Estimates, from a fitted model

For each compound: ML-estimated lattice parameter a [ångströms]; ML-estimated Debye temperature Θ_D [K]; ML-estimated Young's modulus [GPa]
In0.8Pd0.2 (space group P63/mmc), 6.186 180 61
MnInPt2 (space group No. 225), 6.273 200 106
ZrCu4Rh (space group No. 216), 7.46 340 180
SmZn11V (space group No. 139), 10.60 330 136
RbNaLaNbO5 (space group No. 129), 5.890 350 88
In0.7Sn0.3Te (space group No. 225), 7.52 160 45.1
Ce7Rh6.53Mg1.47In6 (space group No. 175), 9.03 210 83
Bi3Pt4O12(NO3) (space group No. 149), 8.48 260 95